Predictions of a model fitted to DFT for known or invented materials (not simulated directly).

SnRu2Ce2 [Cmmm, #65]
functional: ML-DFT (r2SCAN)
elastic stiffness C13: 74 GPa